# Surrogate-model predictions for possibly hypothetical materials

When YCu5 on AlN(000-1) is calculated with ML-r2SCAN with HSE06 band edges (remark: this method failed a lab check), the φBn is 2.4 eV.

We ran ML-r2SCAN on LaGeBO5 [C2/m] (at 300 K) and found that its kL (no isotope scattering) is 5 W/(m·K).

When monoclinic Hg2H12WCBr6N6 [#15] is calculated with ML-r2SCAN+rVV10 (remark: without LO-TO splitting), the highest phonon wavenumber at q = 0 (without LO–TO splitting) is 3526 1/cm.

We ran ML-r2SCAN on rhombohedral In5LiAs4Te2 [#160] and found that its G is 21 GPa.

When a (001)-oriented surface of tetragonal ordered BeCd0.5Mg0.5S2 [#121] (from the bulk band edges) is calculated with ML-HSE06, the ionization potential is 6.5 eV.

We ran ML-HSE06 on a (021)-oriented surface of orthorhombic TaLaO4 [#36] (from the bulk band edges) and found that its ionization potential is 7.1 eV.

We ran ML-r2SCAN+U and HSE06 on monoclinic MnC2O6 [#14] and found that its optical dielectric constant is 4.1.

We ran an ML model of a learned potential on amorphous Sb63Mg37 oxynitride with 14% N and found that its mass density (ρ) is 4.6 g/cm3.

When Zr0.5Al0.31Ge0.19O1.845 glass is calculated with ML-r2SCAN with HSE06's shift (remark: a learned potential made the glass; this method failed a lab check), the predicted band gap energy by the Tauc method is 5.3 eV.

We ran ML-r2SCAN with HSE06 band edges on Pb on Bi's site in CaBi2O4 [C2/m] (in the growth that favours it most) (remark: further charges may be stable) and found that its formation energy (EF = Eg/2) is 0.4 eV.

When a Rb substitutional on Ba in cubic NbGaBa2O6 [#225] is calculated with ML-r2SCAN with HSE06 band edges (remark: further charges may be stable), the (-/0) level relative to the valence band maximum is 0.6 eV.

When a Na vacancy in tetragonal In2NaPSe2 [#119] (in the growth that favours it most) is calculated with ML-r2SCAN+rVV10 with HSE06 band edges (remark: further charges may be stable), the formation energy (EF = Eg/2) is 1.0 eV.